Rough figures, taken from calculations and perturbed at random

## baddeleyite-type HfO2, Ti on the Hf sublattice paired with one Sc atom in place of a host Hf atom at nearest-neighbour distance
approximate HSE06 results
E_C − ε(-1/-2): 1.73 eV

## bixbyite In2O3, Ga on In's site next to W on In's site
approximate HSE06 results
neutral binding energy: 0.07 eV

## wurtzite GaN (P63mc), empty Ga lattice site adjacent to Ge substituting for Ga
approximate HSE06 results
binding energy of the pair in charge state 0: 0.76 eV

## Hf0.5Zr0.5O2 in hafnia's polar orthorhombic form, with Hf and Zr in alternate (001) planes, W_Hf substitution beside substitutional Al on the Zr sublattice
approximate HSE06 results
binding energy of the complex formed via Al_Zr(-1) + W_Hf(-2) → Al_Zr–W_Hf(-3): -0.29 eV

## zinc-blende GaP (F-43m), O_P-Si_Ga pair
approximate HSE06 results
neutral complex dissociation energy: 1.9 eV

## zinc-blende CdTe (F-43m), P_Te-P_Te pair
approximate HSE06 results
remark: a lower state of P_Te–P_Te(+1) may be missing
+1/-2 ionization level above the VBM: 0.48 eV

## SiC (F-43m), interstitially diffusing Hf in the +4 charge state, 3C
approximate r2SCAN results
migration energy (in all three dimensions): 2.59 eV

## alpha-Ge, substitutional Si on the Ge sublattice next to interstitial Li
approximate HSE06 results
energy gain upon Si_Ge(0) + Li_i(+1) → Si_Ge–Li_i(+1): 0.42 eV

## corundum (Al2O3), N on the O sublattice as a nearest neighbour of an interstitial Cu atom
approximate HSE06 results
+1/0 level, VBM-referenced: 4.3 eV

## α-quartz SiO2 (P3221), C on O's site next to S on O's site
approximate HSE06 results
remark: C_O–S_O(-1) has rearranged away from the named sites
energy lowering upon pairing, C_O(-1) + S_O(0) → C_O–S_O(-1): 0.53 eV

## rutile SnO2, first-neighbour pair formed by a single Zn atom replacing Sn and a single Zn atom replacing Sn
approximate HSE06 results
remark: Zn_Sn–Zn_Sn(-4) may not be converged
binding energy (Fermi level at the conduction band's bottom): -1.84 eV

## c-BAs, Si on B's site next to Si on B's site
approximate HSE06 results
binding energy, neutral complex from neutral partners: 0.4 eV

## cubic Y2O3, nearest-neighbor pair of a missing O atom and substitutional Zr on the Y sublattice
approximate HSE06 results
neutral binding energy: 0.72 eV

## diamond cubic Si, Au substituting for Si adjacent to one Ge atom in place of a host Si atom
approximate HSE06 results
remark: at or just beyond a band edge in HSE06
energy of the -1/-2 transition above the valence band top: 0.78 eV

## zircon, ZrSiO4, substitutional fluorine on the oxygen sublattice next to nitrogen on the oxygen site
approximate HSE06 results
energy released by the reaction F_O(+1) + N_O(-1) → F_O–N_O(0): 1.28 eV

## zircon-type HfSiO4, Ti on Hf's site next to interstitial H
approximate HSE06 results
thermodynamic charge transition level (+1/0) from the valence band: 3.47 eV

## MgO (Fm-3m), nearest-neighbour pair of substitutional B on the Mg site and substitutional Sc on the Mg site
approximate HSE06 results
E_B (neutral): 1.04 eV

## Mo, Zn_Mo–V_Mo pair, bcc
approximate r2SCAN results
migration barrier (in all three dimensions): 1.91 eV

## bulk 2H-MoS2, 1NN complex of H at an interstitial site with F at a site normally held by S
approximate HSE06 results
binding energy of the complex formed via F_S(+1) + H_i(+1) → F_S–H_i(+2): 0.14 eV

## crystalline InGaZnO4, with Ga and Zn ordered in rows, Pt in interstitial configuration carrying total charge +2
approximate r2SCAN results
energy barrier for diffusion (excluding formation) (along [0 1 0]): 2.31 eV

## wurtzite ZnO (P63mc), vacancy of O next to a vacancy of Zn
approximate HSE06 results
pair binding energy for a Fermi level at the valence band's top: 1.33 eV

## beta-Si3N4, C_N-Mg_Si pair
approximate HSE06 results
remark: C_N–Mg_Si can rearrange into a lower defect
thermodynamic +1/0 level above the valence band: 1.13 eV

## C (Fd-3m), Al on C's site next to O on C's site
approximate HSE06 results
remark: Al_C–O_C(-3) may not be converged; at or just beyond a band edge in HSE06
energy of the -2/-3 transition above the valence band top: 4.9 eV

## monoclinic ZrO2, Sr_Zr-Ti_Zr complex
approximate HSE06 results
ε(-2/-3) − E_V: 5.04 eV

## wurtzite AlN (P63mc), Ge-on-Al substitution and one Li atom in place of a host Al atom side by side
approximate HSE06 results
binding energy (positive if they attract) (Ge_Al(+1) + Li_Al(-1) → Ge_Al–Li_Al(0)): 0.77 eV

## A-type La2O3, O vacancy paired with one Sr atom in place of a host La atom at nearest-neighbour distance
approximate HSE06 results
binding energy for Sr_La(-1) + v_O(-2) → Sr_La–v_O(-3): -0.46 eV